Estimates, from a fitted model

Columns: ML-estimated high-frequency dielectric constant; ML-estimated bulk modulus K [GPa]
Li6Be8O11 | 2.68, 104
Ce$_2$Sr$_3$Br$_{12}$ | 3.26, 25.5
germanium carbide (GeC) | 7.3, 198
Al$_{0.92}$In$_{0.08}$N (P6$_3$mc) | 4.30, 197
PdV$_2$O$_7$ | 5.9, 53
ErISe | 5.1, 24.1
Mo$_2$CoRbO$_8$ | 3.60, 30.7
NaCl$_{0.75}$I$_{0.25}$ | 2.57, 22.0
Al$_{0.62}$In$_{0.38}$N (P6$_3$mc) | 4.83, 173
SnRbPS$_4$ | 5.2, 16.1
RbTbBr4 | 3.01, 14.2